Estimates, from a fitted model

In addition, the ML-estimated band gap of TlAs$_{2}$SbS$_{6}$ is 1.8 eV.
Short answer: ML-estimated band gap of MgScCrO$_{4}$ (Imma, No. 74) is 3.53 electron volts.
Moreover, AlInAg$_{2}$Te$_{4}$ has an ML-estimated fundamental gap of 1.65 eV.
Typical ML-estimated forbidden gap of Cs$_{2}$AgBiI$_{0.05}$Br$_{5.95}$: 1.7 electron volts
The ML-estimated band gap of Nd$_{0.2}$Y$_{0.8}$O$_{1.4}$H$_{0.2}$ is 4.67 electronvolts (room temperature).
At 300 K, BiBTeO6 has an ML-estimated band gap of 3.11 eV.
Using K$_{2}$CdTe$_{2}$ (Ibam, No. 72)? Its ML-estimated fundamental gap is 2.56 electronvolts.
Subject: HgIr$_{2}$S$_{4}$ ML-estimated band gap
Hi, the value is 0.85 eV.
Room-temperature ML-estimated energy gap of Lu0.55La0.45VO4: 3.4 electronvolts
For Sr0.2Eu0.8Ga2Te4: ML-estimated band gap energy ≈ 1.34 eV
Example 2.3. RbY(SO$_{3}$)$_{2}$ has an ML-estimated energy gap of 6.0 electronvolts.
Summary
Cs$_{4}$Ag$_{6}$S$_{5}$ (P-62c, No. 190)
ML-estimated band gap: 2.93 eV